ML-DFT-r2SCAN gives GaCo₅FeTi (P4/mmm) an intraband plasma frequency of 3.67 eV.
ML-DFT-r2SCAN gives Ir₃BaGe₂ (P6/mmm) an intraband plasma frequency of 5.14 eV.
ML-DFT-r2SCAN gives DyCa₂Ba₂O₅ (P3̄m1) an intraband plasma frequency of 2.34 eV.
ML-DFT-r2SCAN predicts that Zr2PtRh3N16 (P4/mmm) has an intraband plasma frequency of 2.48 eV.
ML-DFT-r2SCAN gives Al₅Ir₄Sr₂ (Fmmm) an intraband plasma frequency of 3.26 eV.
ML-DFT-r2SCAN predicts that Zn₂V₃ (I4/mmm) has an intraband plasma frequency of 3.28 eV.
ML-DFT-r2SCAN gives Ga₃Ir₄Mg (Pmmm) an intraband plasma frequency of 5.39 eV.
ML-DFT-r2SCAN predicts that Ca3Cu2Ag4 (C2/m) has an intraband plasma frequency of 5.17 eV.
ML-DFT-r2SCAN gives FePdTe2 (R3) an intraband plasma frequency of 2.16 eV.
ML-DFT-r2SCAN gives AuTa₂C (R3̄m) an intraband plasma frequency of 5.32 eV.
ML-DFT-r2SCAN gives WRu6Ga5 (Cmmm) an intraband plasma frequency of 4.06 eV.
ML-DFT-r2SCAN predicts that PbRh₃Zr₃ (R3̄m) has an intraband plasma frequency of 2.96 eV.
ML-DFT-r2SCAN predicts that CaRuCu (Imma) has an intraband plasma frequency of 4.45 eV.
ML-DFT-r2SCAN predicts that Au₆Ag₄Cr₃V₁₉ (R3̄m) has an intraband plasma frequency of 1.86 eV.
ML-DFT-r2SCAN gives Ni₅Sr₂Ge₃ (Ibam) an intraband plasma frequency of 2.81 eV.
ML-DFT-r2SCAN gives BiSn₅Ir₆ (P31m) an intraband plasma frequency of 4.93 eV.
ML-DFT-r2SCAN gives Ga₁₂Mg₄YCa (I4̄m2) an intraband plasma frequency of 4.48 eV.
ML-DFT-r2SCAN gives LaZnGa (Ima2) an intraband plasma frequency of 1.86 eV.
ML-DFT-r2SCAN predicts that ZnCu₆Ni (P4/mmm) has an intraband plasma frequency of 6.61 eV.
ML-DFT-r2SCAN predicts that BaAsHgCo2 (Imm2) has an intraband plasma frequency of 2.11 eV.
ML-DFT-r2SCAN predicts that BiZn₅ (C2/m) has an intraband plasma frequency of 7.72 eV.
ML-DFT-r2SCAN predicts that TlSr₃ (Pm3̄m) has an intraband plasma frequency of 2.26 eV.
ML-DFT-r2SCAN gives Zr5GeBi3 (P63/mcm) an intraband plasma frequency of 2.53 eV.
ML-DFT-r2SCAN gives MgVNiO6 (P-31c) an intraband plasma frequency of 1.41 eV.
ML-DFT-r2SCAN gives Co₂VSi₃ (Cmmm) an intraband plasma frequency of 3.59 eV.
ML-DFT-r2SCAN predicts that Al₂GaPd (P2₁/m) has an intraband plasma frequency of 6.09 eV.
ML-DFT-r2SCAN gives ZnGaCaSr (P4/mmm) an intraband plasma frequency of 5.18 eV.
ML-DFT-r2SCAN gives La3V3Zn4Ga7Pt6 (Immm) an intraband plasma frequency of 2.09 eV.
ML-DFT-r2SCAN predicts that Ir₉HfSc₂ (P3₁) has an intraband plasma frequency of 4.08 eV.
ML-DFT-r2SCAN predicts that SnZn₅Ca₆ (Cmmm) has an intraband plasma frequency of 4.36 eV.
ML-DFT-r2SCAN predicts that Cu2Sn3RhN6 (Cm) has an intraband plasma frequency of 1.67 eV.
ML-DFT-r2SCAN gives Pt₂Pd₂CoFe (P2/m) an intraband plasma frequency of 5.45 eV.